Formula; Space group; System; Theory; Remark; Result
Li3Hg2Cl7; I4/mmm, No. 139; -; ML-r²SCAN; -; formation energy -1.39 eV/atom
BaB5O7N; P2_1, No. 4; -; ML-r2SCAN+D4; -; bulk modulus 114 GPa
titania; Pbca, No. 61; hydrogen at an interstitial site; an ML model of the study of a defect (r2SCAN, against HSE06's band edges, with one trapped carrier's self-interaction removed); further charges may be stable; defect's formation energy in mid-gap, under the growth that favours it -0.37 eV
uranyl molybdate; P2_1/c, No. 14; -; ML-r2SCAN+U; -; static dielectric constant 9.4
TiV(AsO4)3; R-3; -; ML-r2SCAN+U+rVV10; -; estimated band gap 2.24 eV
silicon diselenide (010) (Ibam) covered by lanthanum bismuthide (100) (Fm-3m); -; -; ML-r2SCAN+rVV10; this method failed a lab check; work of separation 0.29 J/m²
B10H10Cl2P6O; P-1, No. 2; -; ML-r2SCAN+rVV10; -; hole mass 5.6 m_e
CdBSe; R-3m, No. 166; -; ML-r2SCAN+rVV10; -; formation energy -0.31 eV/atom